formula, symmetry, system, theory, remark, result
tetragonal AlInP₂(100) [zincblende (110)] covered by rhombohedral LiTaO₃(112̄0), -, -, ML-r2SCAN+rVV10, this method failed a lab check, work of separation (WoS) 1.5 J m-2
a-Y₀.₈₃Zr₀.₁₂Al₀.₀₅OxNy (N/(N+O) = 0.5), -, -, ML-r2SCAN meta-GGA, a learned potential made the glass, total dielectric constant (electronic + ionic) 21
AlNi2, P63/mmc, (20-21) surface, ML-r2SCAN meta-GGA, -, surface energy γ 2.1 J m-2
Zr₅Nb₃Co₂Cu₁₂, C2/c, "neutral missing Co atom (V_Co), Co-rich chemical potentials", ML-r2SCAN meta-GGA, -, ΔEf 1.4 eV
Ba₂NiIrO₆, R3̄m, -, ML-r2SCAN+U, -, modulus of rigidity 49 GPa
Ti₄Al₂Ag, Aem2, -, ML-r2SCAN+rVV10, -, estimated energy gap 0.0 eV
a-Te₀.₅Hf₀.₅O₂, -, -, ML-r2SCAN meta-GGA, a learned potential made the glass, total dielectric constant (electronic + ionic) 17
P-3m1 Hf2N2S(01-11) on Pna21 ZnSiN2(100), -, -, ML-r2SCAN+rVV10 with HSE06 band edges, -, valence band step from ZnSiN₂ to Hf₂N₂S 1.5 eV
Y₂Pt₅Cu₂Zn, P4/mbm, "neutral missing Cu atom (V_Cu), Cu-rich chemical potentials", ML-r2SCAN meta-GGA, -, ΔEf 0.8 eV
(110)-oriented Sr₈Bi₁₆As₃PtRh₃Au₉ surface, Pmm2, -, ML-r2SCAN+rVV10, -, surface energy γ 0.7 J m-2
amorphous Al41Cr30La29 oxynitride with 9% N, -, -, ML-r2SCAN+rVV10, a learned potential made the glass, Young's modulus 92 GPa
FeGd₅Zr₁₀O₂₉F, P1, -, ML-r2SCAN meta-GGA, -, modulus of rigidity 78 GPa